# Approximate values from a learned model for real and hypothetical materials

amorphous 36.4In2O3·48.5ZnO·9.1Ga2O3·6.1Al2O3 by ML-r²SCAN+rVV10 (remark: a learned potential made the glass) → formation energy -1.86 eV atom⁻¹
MgW2O4 (F-43m), temperature: 300 by ML-r2SCAN → direction-averaged phonon thermal conductivity of the isotopically pure crystal at 300 K from the Boltzmann transport equation with r2SCAN 17.8 W/(m·K)
CuNi30MnO32 (P4/mmm) by ML-HSE06 → ion-clamped dielectric constant 5.17
tetragonal BaNb7O9(001) on a tetragonal CuBSe2(110) substrate by ML-r²SCAN+rVV10 (remark: this method failed a lab check) → work of separation (WoS) 0.68 J/m^2
PuV2CdI8Br2 (P-1) by ML-r²SCAN+U+rVV10 → hole effective mass 5.1 mₑ
CsCa2Cr2H11 (I4/mmm) by ML-DD-RSH-CAM with spin-orbit coupling → predicted bandgap energy 5.42 eV
Pm-3m LaZn(100) on Pm-3m KMgF3(100) by ML-r²SCAN+rVV10 with HSE06 band edges (remark: this method failed a lab check) → Schottky barrier height for electrons 2.60 eV
CuSi(110) (Pnma) by ML-r2SCAN → electron work function 4.66 eV
hexagonal Nd(0001) on a sillenite-type Bi12SiO20(100) substrate by ML-r²SCAN+rVV10 (remark: this method failed a lab check) → work of separation (WoS) 3.68 J/m^2
Fm-3m Ag(111) on Cmcm DyCl3(021) by ML-r²SCAN+rVV10 (remark: this method failed a lab check) → work of separation (WoS) 0.29 J/m^2
Zn5N4Cd(110) (P4/mmm) by ML-LDA → γ_surf 0.86 J/m^2
a-Ge41Sb17Te35S7 by ML-r²SCAN+D3 (remark: a learned potential made the glass) → formation energy 0.04 eV atom⁻¹
amorphous Zr60Si25Hf15 oxynitride with 50% N by ML-r2SCAN (remark: a learned potential made the glass) → total dielectric constant (electronic + ionic) 22.7
TmTiO3Cl (P21) by ML-r²SCAN+rVV10 → average linear thermal expansion coefficient at 300 K 9.0 10⁻⁶/K
Nb(110)/Li2O(111) (antifluorite structure) interface by ML-r²SCAN+rVV10 with HSE06 band edges → Schottky barrier height for electrons 3.93 eV
Na3LaGe4O12 (Im-3) by ML-r2SCAN → intrinsic resistivity at 300 K 38.5 μΩ cm
AlTiNS2 (P-3m1) by ML-r²SCAN+rVV10 → plasma energy 0.98 eV
Sc3AuGa3 (Imm2) by ML-r2SCAN → intrinsic resistivity at 300 K 59 μΩ cm
amorphous SiO2/HfO2 with an oxide layer of 75% Rb and 25% Be by ML-r2SCAN (remark: a learned potential made the glass; this method failed a lab check; the HfO2 is largely crystalline) → change in threshold voltage -1.804 V
BaY7Si2Ge2(111) (F-43m) by ML-PBEsol → electron work function 2.81 eV
amorphous 37.2GeO2·31.7TiO2·21.9HfO2·9.3Nb2O5 by ML-r²SCAN+rVV10 (remark: a learned potential made the glass) → formation energy -2.75 eV atom⁻¹
solid solution of magnesium in platinum at a temperature of 700 K by ML-r2SCAN → GB segregation free energy 0.04 eV
largely disordered Zr3Zn electrode on a-ZrO2 by ML-r2SCAN (remark: a learned potential made the glass; this method failed a lab check) → metal gate effective work function 3.65 eV
Sr3Mg3Si4TeO17 (Pnma), Sr_Mg–Mg_Sr double antisite, charge: 0 by ML-r2SCAN → E_f (close antisite pair) 2.31 eV
Cu2MgSiO4 (Pmn21), Al dopant on a Mg site by ML-DD-RSH-CAM (remark: further charges may be stable) → (+/0) donor level above the valence band 3.89 eV
Hf2Cu on AlAs(110) by ML-r²SCAN with HSE06 band edges (remark: this method failed a lab check) → Schottky barrier height for electrons 0.60 eV
Tl(10-10)/PtSe2 monolayer junction by ML-r²SCAN+rVV10 with HSE06 band edges (remark: this method failed a lab check) → Schottky barrier height for electrons 0.62 eV
Ni(111)/Mo-terminated Mo2B(001) (CuAl2 structure) interface by ML-r²SCAN+rVV10 (remark: this method failed a lab check) → interfacial cleavage energy 5.18 J/m^2
PtTi2O6 (C2/c), at 300 K by ML-r2SCAN → κ_lat without phonon-isotope scattering 8.1 W/(m·K)
IrTe2/h-BN monolayer junction by ML-r²SCAN+rVV10 with HSE06 band edges (remark: this method failed a lab check) → Schottky barrier height for electrons 3.79 eV
LaRu2/AlN(000-1) by ML-r²SCAN with HSE06 band edges (remark: this method failed a lab check) → Schottky barrier height for electrons 2.92 eV
La2Rh5C3 (P4/mbm) by ML-r2SCAN → plasma energy 2.91 eV